ML estimates for possibly hypothetical materials (not simulated directly):

| Compound | Symmetry | System | Functional | Result |
|---|---|---|---|---|
| Cd2 Co1 O6 Te1 | P21/c | - | ML-r2SCAN | r²SCAN energy gap without spin-orbit interaction 0.99 eV |
| Bi2 K1 Np1 S11 Sb2 | P-1 | - | ML-r2SCAN | T_D derived from the average phonon frequency 332 K |
| Ga19Cu3Ni6Ag9Sn | P-3m1 | - | ML-r2SCAN | bare Drude plasma energy 5.80 eV |
| Li6SrB4O10 | P-1 | at 300 K | ML-r2SCAN | heat-capacity-weighted mean anharmonic linewidth relative to frequency (%) 3.86 |